Approximate values from a learned model for materials that may not exist.

| crystal | space group | system | method | result |
|---|---|---|---|---|
| Pu2HfTiRhIrGeSi | R3m | temperature: 300 | ML-DFT-r2SCAN | mean lattice thermal conductivity with one isotope of each element at 300 K by the Boltzmann equation in r2SCAN 6.6 W/(m K) |
| triclinic FrNb$_2$GeP$_2$S$_{15}$ | P-1 | at T = 300 K | ML-DFT-r2SCAN | isotopically pure lattice thermal conductivity 0.63 W/(m K) |
| triclinic Zn$_4$Cd$_2$Ga$_3$Cu$_3$Se$_{12}$ | P1 | at T = 300 K | ML-DFT-r2SCAN | isotopically pure lattice thermal conductivity 4.6 W/(m K) |
| monoclinic Ba$_3$Co$_2$RuO$_9$ | Cm | at T = 300 K | ML-r2SCAN+U | isotopically pure lattice thermal conductivity 4.6 W/(m K) |
| MgVSi2O6 | P21/c | at 300 K | ML-DFT-r2SCAN | isotopically pure lattice thermal conductivity 7.7 W/(m K) |
| NiAl4As4Se | R3m | - | ML-DFT-r2SCAN | mean lattice thermal conductivity with one isotope of each element at 300 K by the Boltzmann equation in r2SCAN 19.4 W/(m K) |
| tetragonal Ag$_8$Cd$_4$ZrSi$_3$S$_{16}$ | I-4m2 | at T = 300 K | ML-DFT-r2SCAN | isotopically pure lattice thermal conductivity 0.41 W/(m K) |
| tetragonal SrMgF$_4$ | I4$_1$/a | - | ML-DFT-r2SCAN | mean lattice thermal conductivity with one isotope of each element at 300 K by the Boltzmann equation in r2SCAN 2.24 W/(m K) |